formula	symmetry	case	theory	remark	result
C4H6NaN3O5	Pc	-	ML-r2SCAN+rVV10	-	CBM effective mass 7.7 m₀
Se7H5ClN2La2	P21	-	ML-r2SCAN+rVV10	-	predicted energy gap 1.89 eV
(001)-oriented ScWAs3 surface	P21/m	-	ML-r2SCAN+rVV10	-	work function 5.19 eV
81.7SiO2–16.6Al2O3–1.8Ta2O5 glass (mol%)	-	-	ML-DFT (r2SCAN)	a learned potential made the glass	formation energy per atom (ΔEf) -2.95 eV per atom
CdZrGeO5	P-1	-	ML-DFT (r2SCAN)	-	high-frequency dielectric constant 3.99
Zn2SnO4 (101) (Imma) [spinel (111)]/PdP2O6 (210) (Pmna) interface	-	-	ML-r2SCAN+rVV10	this method failed a lab check	work of separation 1.30 J m⁻²
Cs2HgCl4 (cesium tetrachloromercurate)	P21212	(001) slab	ML-r2SCAN+rVV10	-	IP 6.19 eV
YAgTeSe	P21	-	ML-r2SCAN+rVV10	-	K0 55 GPa
BaGe0.5Hf0.5O3/SrTiO3 heterojunction, (001) orientation, at the in-plane lattice constant of La0.5Bi0.5ScO3	-	-	an ML model of a dielectric-dependent hybrid+SOC	this method failed a lab check	conduction band offset of SrTiO3 with respect to BaHf0.5Ge0.5O3 -2.41 eV
(111)-oriented Y3LuSe6O18 surface	P-1	-	ML-DFT (r2SCAN)	-	surface energy 0.46 J m⁻²
La2Al3Sb	Pmm2	-	ML-r2SCAN+rVV10	-	G 45.8 GPa
Ba4NiPt3Si4	R3	-	ML-DFT (r2SCAN)	-	predicted energy gap 0.00 eV
NaCd2GaTe4	I-42m	-	ML-hybrid DFT (HSE06)	-	predicted energy gap 1.83 eV
MgHgTe2	R3m	-	ML-GW (G0W0@r2SCAN)	-	predicted energy gap 1.19 eV
Os3S8	Fm-3	Os and S on each other's sites, charge: 0	ML-DFT (r2SCAN)	-	E_f (close antisite pair) 4.68 eV
Ba2NaIn3Te6	P212121	-	ML-r2SCAN+rVV10	-	formation energy from the elements -1.07 eV per atom
YIr2 on CdS(0001)	-	-	ML-DFT (r2SCAN)	-	interfacial energy γ -0.50 J m⁻²
amorphous ZrO2/BeTl interface	-	-	ML-DFT (r2SCAN)	a learned potential made the glass	W_sep (unrelaxed) 1.73 J m⁻²
BaYAuSe3	Cmcm	-	an ML model of an optimally tuned hybrid with spin-orbit coupling	-	predicted energy gap 2.24 eV
Sn2Te3O8	Cmcm	-	ML-DFT (r2SCAN)	-	CBM effective mass 1.14 m₀
Be on amorphous HfSiO4 with 7 O/nm² between them	-	-	ML-DFT (r2SCAN)	a learned potential made the glass	W_sep (unrelaxed) 2.25 J m⁻²
SrBiAlTiO6	R3	-	ML-DFT (r2SCAN)	-	high-frequency dielectric constant 5.20
ZnAl2Se4 (100) (I-4)/YN (100) (Fm-3m) heterointerface	-	-	ML-r2SCAN+rVV10 with HSE06 band edges	-	valence band offset of ZnAl2Se4 with respect to YN -2.35 eV
Cu2Rh3Sn	R-3m	-	ML-DFT (r2SCAN)	-	Drude plasma frequency 4.34 eV
ZnTeO3 (zinc tellurite)	Pbca	-	ML-hybrid DFT (HSE06)	-	high-frequency dielectric constant 3.78
Ba7Zr(BO3)6	R-3	Co on Zr's site, in the growth that favours it most	ML-r2SCAN with HSE06 band edges	further charges may be stable	defect formation energy E^f for a mid-gap Fermi level -0.62 eV
Mg2AcIrO8	Cmmm	evaluated at temperature T = 300 K	ML-DFT (r2SCAN)	-	lattice thermal conductivity without isotope scattering 6.8 W/m-K
amorphous Ho0.9Ca0.1O1.45/GaN interface	-	-	ML-r2SCAN with hybrid band edges	a learned potential made the glass; this method failed a lab check; 4f levels left out	conduction-edge offset (Ho0.9Ca0.1O1.45 relative to GaN) 1.29 eV
HfVB4	P6/mmm	(11-21) surface	ML-DFT (r2SCAN)	-	r²SCAN ΔE_ads(H) -0.88 eV
single-layer SnS/Cu (110)	-	-	ML-r2SCAN+rVV10	-	Wad (unrelaxed) 1.42 J m⁻²
single-layer ZrNCl/Ni (111)	-	-	ML-r2SCAN+rVV10	-	Wad (unrelaxed) 0.39 J m⁻²
Sn3GeO8	Immm	Al substituting for Ge, under the most favorable growth conditions for the defect	ML-r2SCAN with HSE06 band edges	further charges may be stable	defect formation energy E^f for a mid-gap Fermi level 1.12 eV